Estimates from a network trained on simulations for known or invented materials (not simulated directly)

When the (111) surface of triclinic Al4 Bi3 Cu2 In4 Sb3 Te4 [P1] is calculated with ML-r²SCAN, the ionization potential (IP) is 4.74 eV.
We ran ML-r²SCAN on Va$_{Ca}^{0}$ in hexagonal Ca5 Ce3 In12 [P$\bar{6}$2m] (Ca-rich) and found that its E$_{f}$ is 1.96 eV.
We ran ML-r²SCAN on Tc$_{3}$Y in contact with a-ZrO$_{2}$ (remark: a learned potential made the glass) and found that its ideal work of separation with unrelaxed surfaces is 3.63 J m-2.
When melt-quenched amorphous Hf27.4Bi10.6O44.6N17.4 is calculated with ML-r²SCAN (remark: a learned potential made the glass), the static dielectric constant ε$_{0}$ is 24.9.
We ran an ML model of a learned potential on amorphous Y$_{2}$O$_{3}$-doped SiO$_{2}$ (1.5 mol% Y$_{2}$O$_{3}$) and found that its ρ$_{mass}$ is 2.26 g/cm³.
When tetragonal Pd7 Zr3 [P4/mmm] is calculated with ML-LDA, the rigidity modulus is 71 GPa.
When amorphous Sb41S59 is calculated with ML-r²SCAN (remark: a learned potential made the glass), the static dielectric constant ε$_{0}$ is 19.8.
We ran ML-DD-RSH-CAM on Ga on In's site in La3InO6 [Cmc21] (remark: further charges may be stable) and found that its (0/-1) thermodynamic transition level above the valence band edge is 5.04 eV.
We ran ML-r²SCAN with HSE06 band edges on Ti$_{Al}$ in monoclinic Al2 As3 Ga1 [Cc] (in the growth that favours it most) (remark: further charges may be stable) and found that its defect formation energy with E$_{F}$ halfway between the VBM and CBM is 1.75 eV.
We ran an ML model of a dielectric-dependent hybrid with spin–orbit coupling on the junction between SrSn$_{0.75}$Hf$_{0.25}$O$_{3}$ and Ca$_{0.5}$Ba$_{0.5}$HfO$_{3}$, strained to KTaO$_{3}$ (001) (remark: this method failed a lab check) and found that its hole barrier from SrHf$_{0.25}$Sn$_{0.75}$O$_{3}$ into Ba$_{0.5}$Ca$_{0.5}$HfO$_{3}$ is -0.23 eV.
We ran ML-r²SCAN+rVV10 with HSE06 band edges on Fm-3m Al(100) on R-3m KLaO2(10-14) (remark: this method failed a lab check) and found that its n-type barrier height is 1.86 eV.
When orthorhombic Ag1 Cs1 Te3 Zr1 [Cmc2$_{1}$] is calculated with ML-r²SCAN and r²SCAN+rVV10, the low-frequency dielectric constant is 23.4.